# Values estimated by a neural network for known or invented materials (not calculations)

We ran ML-HSE06 on the (111̄) surface of monoclinic LaTaO₄ in C2/c (from the bulk band edges) and found that its electron affinity is 0.4 eV.
When the (001) surface of triclinic RbH₂I₃O₉ in P1 (from the bulk band edges) is calculated with ML-HSE06, the electron affinity is 2.4 eV.